crystal & functional & remark & estimated Tauc gap energy E_T [eV] \\
\hline
Ge12In9S11Se68 glass & ML-r2SCAN with HSE06's shift & a learned potential made the glass; this method failed a lab check & 1.60 \\
amorphous Si91Al9 oxynitride with 5% N & ML-r2SCAN with HSE06's shift & a learned potential made the glass; this method failed a lab check & 6.95 \\
Hf0.74Si0.26OxNy glass (N/(N+O) = 0.55) & ML-r2SCAN with HSE06's shift & a learned potential made the glass; this method failed a lab check & 3.46 \\
Si0.69B0.14Ba0.12Y0.05O1.785 glass & ML-r2SCAN with HSE06's shift & a learned potential made the glass; this method failed a lab check & 6.70 \\